# Surrogate-model predictions for materials that may not exist (not first-principles results)

Pm-3m VIr3(110) on F-43m GaN(110) was studied in ML-r2SCAN+rVV10 (remark: this method failed a lab check), where its interfacial work of separation equals 3.07 J/m^2. Within ML-r2SCAN+rVV10, Ccce AuSn4(001) on R-3m PdCoO2(0001) (remark: this method failed a lab check) is found to have an interfacial work of separation of 3.69 J/m^2. Within ML-r2SCAN+rVV10, cubic V3Sb (110) deposited on cubic Al (100) (remark: this method failed a lab check) is found to have an interfacial work of separation of 4.58 J/m^2. Within ML-r2SCAN+rVV10, cubic LaRh2 (111) deposited on tetragonal SrS2 (112) (remark: this method failed a lab check) is found to have an interfacial work of separation of 2.51 J/m^2. R3m MoS2(0001) on P63mc CdS(10-10) was studied in ML-r2SCAN+rVV10 (remark: this method failed a lab check), where its interfacial work of separation equals 0.29 J/m^2. Within ML-r2SCAN+rVV10, tetragonal Ta2Ni (211) deposited on hexagonal GaN (10-10) (remark: this method failed a lab check) is found to have an interfacial work of separation of 3.49 J/m^2. TiSi2 (021) (Cmcm) deposited on trigonal PtSe2 (0001), coincidence cell 2 was studied in ML-r2SCAN+rVV10 (remark: this method failed a lab check), where its interfacial work of separation equals 0.65 J/m^2. Within ML-r2SCAN+rVV10, Fm-3m TbTe(100) on Im-3m Mo(100) (remark: this method failed a lab check) is found to have an interfacial work of separation of 2.32 J/m^2. Within ML-r2SCAN+rVV10, cubic TaC (100) deposited on hexagonal AuSn (10-11), coincidence cell 3 (remark: this method failed a lab check) is found to have an interfacial work of separation of 1.60 J/m^2. Within ML-r2SCAN+rVV10, cubic Ta (100) deposited on tetragonal La2O2Te (101), coincidence cell 2 (remark: this method failed a lab check) is found to have an interfacial work of separation of 1.36 J/m^2. Within ML-r2SCAN+rVV10, tetragonal Sn (101) deposited on rhombohedral HgIn (01-12), coincidence cell 3 (remark: this method failed a lab check) is found to have an interfacial work of separation of 0.99 J/m^2. Within ML-r2SCAN+rVV10, Pa-3 PtAs2(110) on P63/mmc C(0001) (remark: this method failed a lab check) is found to have an interfacial work of separation of 0.29 J/m^2. F-43m AlP(110) on C2/c BeP2(11-1) was studied in ML-r2SCAN+rVV10 (remark: this method failed a lab check), where its interfacial work of separation equals 1.02 J/m^2. Within ML-r2SCAN+rVV10, cubic MgTe2 (110) deposited on orthorhombic Bi2Al4O9 (010) (remark: this method failed a lab check) is found to have an interfacial work of separation of 0.55 J/m^2. tetragonal AgGaS2 (101) deposited on tetragonal ZnSnP2 (110) was studied in ML-r2SCAN+rVV10 (remark: this method failed a lab check), where its interfacial work of separation equals 0.90 J/m^2. I-42d CdGeAs2(100) on P63/mmc WSe2(0001) was studied in ML-r2SCAN+rVV10 (remark: this method failed a lab check), where its interfacial work of separation equals 0.27 J/m^2.